| crystal | symmetry | system | method | predicted surface gap [eV] |
|---|---|---|---|---|
| KNaIn₂O₄ | R3̄m | (0001) surface plane | ML-DFT-r2SCAN | 1.7 |
| Ag2FeSnSe4 | Pmn21 | (100) surface | ML-r2SCAN+rVV10 | 0.1 |
| BaNiCrO₆ | P3̄1c | (0001) surface plane | ML-DFT-r2SCAN | 0.8 |
| zinc tantalate | Pnna | (010) surface plane | ML-r2SCAN+U | 3.5 |